Predictions of a model fitted to DFT for materials that may not exist (not first-principles results).

ML-r²SCAN run on Ba4Pd3Cu(110) (Im-3m, No. 229) finished: surface energy = 0.45 J/m²